Machine-learning estimates, not calculations

tetragonal MoO2(100)/La4Ti3O12(01-12) interface by estimated r2SCAN+rVV10 (remark: this method failed a lab check: work of separation) -> work of separation 1.01 J/m²
Pb(111)/CrB-type TaB(111) interface by estimated r2SCAN+rVV10 (remark: this method has passed no lab check, and failed one on pairs that react) -> work of separation 1.92 J/m²
TmTl(110)/CaCd2As2(0001) interface by estimated r2SCAN+rVV10 (remark: this method failed a lab check: work of separation) -> work of separation 1.36 J/m²
Pmmn CuTe(001) on I23 Bi12GeO20(110) by estimated r2SCAN+rVV10 (remark: this method failed a lab check: work of separation) -> work of separation 0.23 J/m²
ZrN(100)/YPt2(111) interface by estimated r2SCAN+rVV10 -> work of separation 2.63 J/m²
Pt3Ge2(100)/GdNbO4(010) interface by estimated r2SCAN+rVV10 (remark: this method failed a lab check: work of separation) -> work of separation 0.88 J/m²
TiAl(101)/Ga2O3(100) (β-gallia type) interface by estimated r2SCAN+rVV10 (remark: this method failed a lab check: a work of adhesion's change between two substrates) -> work of separation 1.29 J/m²
rhombohedral MoS2(0001)/Ag2ZnSnS4(001) interface by estimated r2SCAN+rVV10 -> work of separation 0.38 J/m²
α-W(110)/SrCaSi(100) interface by estimated r2SCAN+rVV10 (remark: this method failed a lab check: work of separation) -> work of separation 1.21 J/m²
Ti3B4(001)/TaC(100) interface by estimated r2SCAN+rVV10 -> work of separation 4.85 J/m²
Zn(0001)/wurtzite-type GaN(10−10) interface by estimated r2SCAN+rVV10 (remark: this method failed its lab check) -> work of separation 1.32 J/m²
Sn(100)/Cu2HgSiTe4(103) interface by estimated r2SCAN+rVV10 (remark: this method failed a lab check: work of separation) -> work of separation 0.65 J/m²